hexagonal Ta₃AlC₂(0001) grown on cubic Fe(110), lattice match 3 by ML-r2SCAN+rVV10 (remark: this method failed a lab check) => work of separation 5.39 J/m²
P-6m2 MoC(10-11) on P63/mmc MoS2(0001) by ML-r2SCAN+rVV10 (remark: this method failed a lab check) => work of separation 1.35 J/m²
I-42d CuBSe2(101) on Pmc21 AlGaN2(100) [wurtzite (11-20)] by ML-r2SCAN+rVV10 (remark: this method failed a lab check) => work of separation 1.18 J/m²
cubic Ca₂Ta₂O₇(110) grown on rhombohedral BiFeO₃(112̄0) by ML-r2SCAN+rVV10 (remark: this method failed a lab check) => work of separation 1.36 J/m²
Fm-3m HfN(100) on P21/m V2O5(001) by ML-r2SCAN+rVV10 (remark: this method failed a lab check) => work of separation 3.50 J/m²
rhombohedral Ti₅Al₂C₃(0001) grown on tetragonal BAsO₄(100) by ML-r2SCAN+rVV10 (remark: this method failed a lab check) => work of separation 4.76 J/m²
P63/mmc Ti(0001) on P42/mnm ZnSb2O6(100), fit 3 by ML-r2SCAN+rVV10 (remark: this method failed a lab check) => work of separation 6.14 J/m²
cubic ZrO₂(111) grown on tetragonal Sr₃SiO₅(101) by ML-r2SCAN+rVV10 (remark: this method failed a lab check) => work of separation 1.73 J/m²
Fm-3m Al(110) on R-3m B(10-11) by ML-r2SCAN+rVV10 (remark: this method failed a lab check) => work of separation 2.88 J/m²
cubic Pt(110) grown on tetragonal TbVO₄(100) by ML-r2SCAN+rVV10 (remark: this method failed a lab check) => work of separation 1.10 J/m²
P21/c HfO2(111) on P21/c TaON(111), fit 3 by ML-r2SCAN+rVV10 (remark: this method failed a lab check) => work of separation 2.98 J/m²
tetragonal AgTcO₄(112) grown on SiO₂(100) [I4̄2d], lattice match 2 by ML-r2SCAN+rVV10 (remark: this method failed a lab check) => work of separation 1.88 J/m²